Estimated by a model fitted to DFT

Within surrogate hybrid DFT (HSE06), a tantalum-on-hafnium substitution paired with a magnesium-on-silicon substitution in zircon-type HfSiO₄ (remark: shallow levels aren't counted) is found to have a charge-state transition level (-/0) referenced to the VBM of 1.2 eV.
A molybdenum-on-aluminum substitution paired with a hafnium-on-aluminum substitution in AlN was studied in ML-estimated hybrid DFT (HSE06) (remark: shallow levels aren't counted), where its charge-state transition level (2+/3+) referenced to the VBM equals 1.32 eV.
A vacancy of N next to interstitial Be in wurtzite GaN (space group P63mc) was studied in ML-hybrid DFT (HSE06) (remark: shallow levels aren't counted), where its charge-state transition level (+/3+) referenced to the VBM equals 1.56 eV.
Within estimated hybrid DFT (HSE06), a rhenium-on-zinc substitution paired with a carbon-on-zinc substitution in ZnO (remark: shallow levels aren't counted) is found to have a charge-state transition level (4+/5+) referenced to the VBM of 0.7 eV.
Within ML-predicted hybrid DFT (HSE06), a selenium-on-sulfur substitution paired with an aluminum-on-tungsten substitution in tungstenite (WS₂) (space group P6₃/mmc) (remark: shallow levels aren't counted) is found to have a charge-state transition level (2-/-) referenced to the VBM of 0.56 eV.
A tungsten-on-silicon substitution paired with a hafnium-on-silicon substitution in Si₂N₂O (space group Cmc2₁) was studied in surrogate hybrid DFT (HSE06) (remark: shallow levels aren't counted), where its charge-state transition level (-/0) referenced to the VBM equals 5.11 eV.
Within estimated hybrid DFT (HSE06), a tellurium-on-oxygen substitution paired with a selenium-on-oxygen substitution in rutile TiO₂ (space group P4₂/mnm) (remark: shallow levels aren't counted) is found to have a charge-state transition level (4+/6+) referenced to the VBM of 0.9 eV.
Within surrogate hybrid DFT (HSE06), a substitutional zinc atom paired with a substitutional titanium atom in Ge (remark: shallow levels aren't counted) is found to have a charge-state transition level (2-/-) referenced to the VBM of 0.21 eV.